Output of a DFT surrogate for real and hypothetical materials

Formula & Functional & Remark & Mass density [g/cm3] \\
\hline
amorphous Ta2O5-ZrO2 (molar ratio 65.3:34.7) & ML-r2SCAN+rVV10 & a learned potential made the glass & 7.22 \\